Rough figures, taken from calculations and perturbed at random.

For the highest transition-state energy among solute hops for vacancy-assisted diffusion of substitutional Sn on C sites in diamond-cubic C (No. 227, q=-2) (remark: r2SCAN's barrier changed by -0.90 eV from the smaller supercell to the larger, so it may not be converged in the cell's size), the approximate r2SCAN value is 10.02 eV.
If you need the highest transition-state energy among solute hops for vacancy-assisted diffusion of substitutional N on O sites in β-Ga₂O₃ (No. 12, q=+1), approximate r2SCAN gives 2.3 eV.
For N migration by the vacancy mechanism in Si (Fd-3m, diamond-cubic, on Si's site, paired with a vacancy of Si, charge -1, unpaired electrons: 2), the highest transition-state energy among solute hops at the approximate r2SCAN level of theory is 2.67 eV.
Using approximate r2SCAN, we find that the highest transition-state energy among solute hops for vacancy-assisted diffusion of substitutional Ag on Ta sites in WC-type TaN (No. 187) is 2.05 eV.
With exchange and correlation described by approximate r2SCAN, the highest transition-state energy among solute hops for vacancy-assisted diffusion of substitutional Co on Cu sites in Cu is 0.16 eV.
Within the approximate r2SCAN approximation, the highest transition-state energy among solute hops for vacancy-assisted diffusion of substitutional N on P sites in GaP (q=+1) (remark: At the lowest form or the saddle a carrier is only weakly bound, and spreads over much of the supercell) takes the value about 2.75 eV.
The approximate r2SCAN number for the highest transition-state energy among solute hops of vacancy-assisted diffusion of substitutional N on Se sites in ZnSe (q=-1) is 3.12 eV.
Note that the approximate HSE06 highest transition-state energy among solute hops for vacancy-assisted diffusion of substitutional Al on C sites in diamond-cubic C (No. 227, q=-2, unpaired electrons: 1) (remark: The r2SCAN search in the smaller supercell gave a path whose top lies 0.2 eV above this path's highest saddle in that same cell) is 6.8 eV.
For vacancy-assisted diffusion of substitutional Mg on Rh sites in Rh, the highest transition-state energy among solute hops at the approximate r2SCAN level of theory is 0.68 eV.
Entry for vacancy-assisted diffusion of substitutional Ti on Hf sites in polar orthorhombic HfO₂ (No. 29, q=-4): approximate HSE06 highest transition-state energy among solute hops = about 1.89 eV.
The approximate r2SCAN functional places the highest transition-state energy among solute hops for vacancy-assisted diffusion of substitutional Te on Si sites in 4H-SiC (No. 186, q=-2) at 1.5 eV.
If you need the highest transition-state energy among solute hops for vacancy-assisted diffusion of substitutional Ge on Ti sites in rutile TiO₂ (No. 136, q=-4), approximate r2SCAN gives 1.7 eV.
The highest transition-state energy among solute hops that approximate r2SCAN assigns to vacancy-assisted diffusion of substitutional Zr on Ru sites in Ru is 0.53 eV.
Using approximate r2SCAN, we find that the highest transition-state energy among solute hops for vacancy-assisted diffusion of substitutional Au on Rh sites in Rh is 1.3 eV.
